Estimated by a model fitted to DFT

compound, method, remark, work of separation [J/m²]
P63/mmc Os(10-10) on Pm-3m LaZn(111), estimated r2SCAN+rVV10, -, 3.79
Li(111)/AlB2-type YSi2(10-10) interface, estimated r2SCAN+rVV10, -, 1.95
P63/mcm Ti5Si3(10-11) on P-43m Cu3NbS4(110), estimated r2SCAN+rVV10, this method failed a lab check: work of separation, 2.17
Pd(110)/Rh2P(110) interface, estimated r2SCAN+rVV10, -, 3.82
SrAg5(0001)/K2PdCl4(001) interface, estimated r2SCAN+rVV10, this method failed a lab check: work of separation, 1.06
Fm-3m Rh2P(111) on P63/mmc NiSb(10-10), estimated r2SCAN+rVV10, -, 1.76
Fd-3m HfW2(100) on P4/mbm Nb3Si2(100), estimated r2SCAN+rVV10, -, 4.85
TiW(111) [bcc (111)]/TiGa3(001) interface, estimated r2SCAN+rVV10, -, 3.72
Sr(001) coating on MoSi2(101), estimated r2SCAN+rVV10, "this method has passed no lab check, and failed one on pairs that react", 2.05
IrGe(001)/Ho(10-11) interface, estimated r2SCAN+rVV10, -, 3.82
Mg(0001)/CoPt(101) interface, estimated r2SCAN+rVV10, -, 3.03
Cmcm Hf3AlN(021) on Pmc21 AlGaN2(010) [wurtzite (10-10)], estimated r2SCAN+rVV10, this method failed a lab check: work of separation, 3.35
WSi2(101)/BaZrN2(001) interface, estimated r2SCAN+rVV10, this method failed a lab check: work of separation, 1.57
P-43m Cu3NbSe4(100) on P4/nmm ThOS(001), estimated r2SCAN+rVV10, -, 0.84
GeSb2Te4(0001)/BaAgSb(0001) interface, estimated r2SCAN+rVV10, -, 0.49
P63/mcm Zr5Al3C(0001) on P-3m1 MgI2(0001), estimated r2SCAN+rVV10, this method failed a lab check: work of separation, 0.47
SrPd2(110)/HoTl(110) interface, estimated r2SCAN+rVV10, -, 2.65
V(110) on TiSi2(001) (C54 structure), estimated r2SCAN+rVV10, "this method has passed no lab check, and failed one on pairs that react", 4.94
MoB2(10-11)/hexagonal CdSe(11-20) interface, estimated r2SCAN+rVV10, this method failed a lab check: work of separation, 1.68
Zr(10-10)/Ca2GeO4(100) interface, estimated r2SCAN+rVV10, this method failed a lab check: work of separation, 1.61
P63/mmc Zr(10-11) on I-42m Cu2CdSnTe4(001), estimated r2SCAN+rVV10, this method failed a lab check: work of separation, 2.51
Ni3S2(21-31)/bcc W(111) interface, estimated r2SCAN+rVV10, -, 3.59
PtIn2(111)/Ga4GeO8(20-1) interface, estimated r2SCAN+rVV10, this method failed a lab check: work of separation, 0.7
Pd2Ge(11-21)/Ag3Sn(001) interface, estimated r2SCAN+rVV10, -, 2.08